Learned estimates of DFT results for real and hypothetical materials

ML-r2SCAN+rVV10 and r2SCAN run on Ga5As3Se3 (P-62m) finished: wavenumber of the highest-lying longitudinal polar phonon = 303 cm⁻¹
ML-r2SCAN+rVV10 and r2SCAN run on parapierrotite (TlSb5S8) finished: wavenumber of the highest-lying longitudinal polar phonon = 362 cm⁻¹
ML-r2SCAN meta-GGA run on Zn4Se3S (R3m) finished: wavenumber of the highest-lying longitudinal polar phonon = 319 cm⁻¹
ML-r2SCAN and r2SCAN+rVV10 run on orthorhombic YTeO6N (Cmce) finished: wavenumber of the highest-lying longitudinal polar phonon = 1565 cm⁻¹